Approximate values from a learned model for materials that may not exist (not calculations).

| Compound | Theory | Remark | Young's modulus [GPa] |
|---|---|---|---|
| amorphous Fe84P6Ti4Cr6 | ML-r2SCAN | a learned potential made the glass; the modulus is about 15% above a fully relaxed glass's | 141 |
| amorphous Ge26Se74 | ML-r²SCAN+rVV10 | a learned potential made the glass | 13.1 |
| amorphous Ge–Sb–Te–Se (40 at.% Ge, 6 at.% Sb, 35 at.% Te and 19 at.% Se) | ML-r²SCAN+rVV10 | a learned potential made the glass | 26.0 |
| amorphous Ta0.69Hf0.19Ga0.12Ox | ML-r²SCAN+rVV10 | a learned potential made the glass | 99 |
| amorphous Ge–Te–Se (53 at.% Ge, 31 at.% Te and 16 at.% Se) | ML-r²SCAN+rVV10 | a learned potential made the glass | 32.3 |
| amorphous Hf–Se–S (6 at.% Hf, 72 at.% Se and 22 at.% S) | ML-r²SCAN+rVV10 | a learned potential made the glass | 12.7 |
| amorphous Si48Ge34Ta18 oxide | ML-r²SCAN+rVV10 | a learned potential made the glass | 60 |
| amorphous K0.64Ti0.3Ba0.06Ox | ML-r²SCAN+rVV10 | a learned potential made the glass | 35.7 |
| amorphous As–Sb–Se–S (9 at.% As, 11 at.% Sb, 66 at.% Se and 14 at.% S) | ML-r²SCAN+rVV10 | a learned potential made the glass | 14.1 |
| amorphous TiZrOx (Ti:Zr = 57:43) | ML-r²SCAN+rVV10 | a learned potential made the glass | 131 |
| amorphous CH (atomic ratio C:H = 81:19, 2.656 g/cc) | ML-r²SCAN+rVV10 | a learned potential made the glass | 477 |
| amorphous Ta78H8Te14 at 2.251 g/cm³ | ML-r²SCAN+rVV10 | a learned potential made the glass | 128 |
| amorphous In0.59Ge0.2Si0.12Sn0.09Ox | ML-r²SCAN+rVV10 | a learned potential made the glass | 97 |
| Fe–Ni–Zr–Nb glass (66 at.% Fe, 19 at.% Ni, 10 at.% Zr and 5 at.% Nb) | ML-r2SCAN | a learned potential made the glass; the modulus is about 15% above a fully relaxed glass's | 131 |
| amorphous Si64Mg25Fe8Sr3 oxynitride with 50% N | ML-r²SCAN+rVV10 | a learned potential made the glass | 148 |
| amorphous Al–Ge–S (25 at.% Al, 15 at.% Ge and 60 at.% S) | ML-r²SCAN+rVV10 | a learned potential made the glass | 37.2 |
| amorphous Co57Cu43 at 2.471 g/cm³ | ML-r²SCAN+rVV10 | a learned potential made the glass | 161 |
| amorphous SiNH (atomic ratio Si:N:H = 49:13:38, 3.318 g/cc) | ML-r²SCAN+rVV10 | a learned potential made the glass | 241 |
| amorphous Al68Ge12B10In10 oxide | ML-r²SCAN+rVV10 | a learned potential made the glass | 134 |
| amorphous P–S (26 at.% P and 74 at.% S) | ML-r²SCAN+rVV10 | a learned potential made the glass | 11.6 |
| amorphous Ni72Zr15Ta13 oxide | ML-r²SCAN+rVV10 | a learned potential made the glass | 112 |
| amorphous Ge–As–Te (29 at.% Ge, 31 at.% As and 40 at.% Te) | ML-r²SCAN+rVV10 | a learned potential made the glass | 26.1 |
| amorphous Ni70Co6B20Ge4 | ML-r2SCAN | a learned potential made the glass; the modulus is about 15% above a fully relaxed glass's | 133 |
| amorphous Sn54In22Al19Cu5 oxide | ML-r²SCAN+rVV10 | a learned potential made the glass | 128 |
| amorphous Si51La49 oxide | ML-r²SCAN+rVV10 | a learned potential made the glass | 76 |
| amorphous Si75C25 oxide | ML-r²SCAN+rVV10 | a learned potential made the glass | 54 |
| amorphous B0.5Hf0.29Mg0.21Ox | ML-r²SCAN+rVV10 | a learned potential made the glass | 95 |
| amorphous Al-Mg-B-O-N (cation ratio Al:Mg:B = 87:7:6, N/(N+O) = 0.5) | ML-r²SCAN+rVV10 | a learned potential made the glass | 190 |
| amorphous Hf41In31Fe28 oxide | ML-r²SCAN+rVV10 | a learned potential made the glass | 120 |
| amorphous SnZnHfOx (Sn:Zn:Hf = 77:17:6) | ML-r²SCAN+rVV10 | a learned potential made the glass | 126 |
| Y–Sc–Hf glass (64 at.% Y, 18 at.% Sc and 18 at.% Hf) | ML-r2SCAN | a learned potential made the glass; the modulus is about 15% above a fully relaxed glass's | 43.1 |
| amorphous Ge0.59W0.41Ox | ML-r²SCAN+rVV10 | a learned potential made the glass | 38.6 |